Surrogate-model predictions

tetragonal Ta3B2(100)/cubic HfRu(100) interface | surrogate r2SCAN+rVV10 | work of separation 6.27 J/m^2
film of Ta(110) on NbN(001) (rock salt structure) | surrogate r2SCAN+rVV10 (remark: this method has passed no lab check, and failed one on pairs that react) | work of separation 3.29 J/m^2
Fm-3m Cu(111) on Fm-3m CdO(100) | surrogate r2SCAN+rVV10 (remark: this method failed a lab check: work of separation) | work of separation 1.41 J/m^2
orthorhombic HfSi(001)/cubic ZrRu(100) interface | surrogate r2SCAN+rVV10 | work of separation 4.63 J/m^2
hexagonal Pt2Si3(10-10)/orthorhombic SrRuO3(010) interface | surrogate r2SCAN+rVV10 | work of separation 2.22 J/m^2
Fd-3m Pd13Te3(111) on P63/mmc Al5C3N(0001) | surrogate r2SCAN+rVV10 (remark: this method failed a lab check: work of separation) | work of separation 1.96 J/m^2
monoclinic LaTaO4(100)/tetragonal Si3Ge(112) [diamond structure (110)] interface | surrogate r2SCAN+rVV10 | work of separation 1.16 J/m^2
film of Li(110) on Al2O3(100) (β-gallia structure) | surrogate r2SCAN+rVV10 (remark: this method failed a lab check: a work of adhesion's change between two substrates) | work of separation 0.9 J/m^2
I4/mcm Fe2B(211) on Fm-3m YSe(100) | surrogate r2SCAN+rVV10 | work of separation 1.87 J/m^2
cubic TiIr3(110)/rhombohedral KPrO2(10-14) interface | surrogate r2SCAN+rVV10 (remark: this method failed a lab check: work of separation) | work of separation 1.37 J/m^2
P-3m1 MgCl2(0001) on Cmcm AgCuS(001) | surrogate r2SCAN+rVV10 | work of separation 0.17 J/m^2
I4/m Nb5Te4(100) on Fm-3m PtIn2(110) | surrogate r2SCAN+rVV10 | work of separation 0.61 J/m^2
cubic FeRh(110)/hexagonal Ru2B3(10-10) interface | surrogate r2SCAN+rVV10 | work of separation 4.59 J/m^2
cubic NbIr3(100)/cubic LiCl(100) interface | surrogate r2SCAN+rVV10 (remark: this method failed a lab check: work of separation) | work of separation 0.79 J/m^2
hexagonal Pt2Si3(0001)/hexagonal Zr5Al3C(10-10) interface | surrogate r2SCAN+rVV10 | work of separation 3.35 J/m^2
cubic CoSi2(111)/cubic FeRh(110) interface | surrogate r2SCAN+rVV10 | work of separation 3.61 J/m^2